crystal	space group	method	distance to the next conduction band [eV]
Al4La2O9	Pbam, #55	ML-r2SCAN	0.1
Ge3O3N2	Cmc21, #36	ML-r2SCAN	1.9
NbS2I2	P-1, #2	ML-r2SCAN+rVV10	0.4
RbNaAl2Br8	R-3	ML-r2SCAN+rVV10	1.0
Si3O3N2	Cmcm, #63	ML-r2SCAN	0.9
Ti3La4Li2BaP2O19	C2/c, #15	ML-r2SCAN	0.0
SnAl4S7	Pc, #7	ML-r2SCAN+rVV10	0.1
Au3ScO6	C2/m, #12	ML-r2SCAN	0.7
C24H20FK	I-42m, #121	ML-r2SCAN+rVV10	0.0
Dy3La3Br2Cl4O6	P4/nmm, #129	ML-r2SCAN+rVV10	0.1
Li13P4N10Cl3	Fm-3m, #225	ML-r2SCAN	0.5
SnNaRbBr6	P21/c, #14	ML-r2SCAN+rVV10	0.1
CrGeO3(OH)	P21	ML-r2SCAN	0.4
SrBaTi2N4	P4mm	ML-r2SCAN	1.0
Sr8RbK7C8O24F8	P1, #1	ML-r2SCAN	0.6
Mo2MnS4	C2/m, #12	ML-r2SCAN+rVV10	0.2
IrCaRbH6	F-43m, #216	ML-r2SCAN	2.0
BiRbBr14	P1, #1	ML-r2SCAN+rVV10	0.1
C15H12N2P4Ru	P-1, #2	ML-r2SCAN+rVV10	0.1
SnHgAu2TeS3	Cm, #8	ML-r2SCAN	1.7
C12H12CrKO12	Cm	ML-r2SCAN+rVV10	0.2
Ba7I2Cl12	P-6, #174	ML-r2SCAN+rVV10	0.2
GaRbSbH	P3m1, #156	ML-r2SCAN	1.6
La2PtK2O6	C2/m, #12	ML-r2SCAN	0.3